Output of a DFT surrogate for materials that may not exist (not first-principles results)

| Compound | Method | Remark | Young's modulus [GPa] |
|---|---|---|---|
| amorphous Al51Sr40Si9 oxide | ML-r²SCAN+rVV10 | a learned potential made the glass | 78 |
| amorphous Si82Ta11La7 oxide | ML-r²SCAN+rVV10 | a learned potential made the glass | 64 |
| amorphous Ni82Ca18 oxynitride with 6% N | ML-r²SCAN+rVV10 | a learned potential made the glass | 93 |
| amorphous Ba92Mg8 oxide | ML-r²SCAN+rVV10 | a learned potential made the glass | 38 |
| Ge0.53Ti0.32Te0.11Nb0.04Ox glass | ML-r²SCAN+rVV10 | a learned potential made the glass | 61 |
| non-crystalline Fe0.64B0.19Co0.11W0.06 | ML-r2SCAN | a learned potential made the glass; the modulus is about 15% above a fully relaxed glass's | 179 |
| SiCNH glass (atomic ratio Si:C:N:H = 36:31:15:18, ρ = 2.408 g/cm³) | ML-r²SCAN+rVV10 | a learned potential made the glass | 186 |
| Hf0.83Ta0.11Al0.06Ox glass | ML-r²SCAN+rVV10 | a learned potential made the glass | 146 |
| amorphous Sb36Sn26Zr22Zn16 oxide | ML-r²SCAN+rVV10 | a learned potential made the glass | 111 |
| non-crystalline W0.45Mo0.34B0.21 | ML-r2SCAN | a learned potential made the glass; the modulus is about 15% above a fully relaxed glass's | 242 |
| Se0.34Sb0.28S0.26Ge0.12 glass | ML-r²SCAN+rVV10 | a learned potential made the glass | 18 |
| non-crystalline Zr0.61Ca0.24Ir0.15 | ML-r2SCAN | a learned potential made the glass; the modulus is about 15% above a fully relaxed glass's | 48 |